{"compound": "amorphous 67.8HfO2·11.1La2O3·13.3SiO2·7.8ZrO2", "method": "ML-r2SCAN with HSE06's shift", "remark": "a learned potential made the glass; this method failed a lab check", "predicted optical band gap (Tauc) [eV]": 5.57}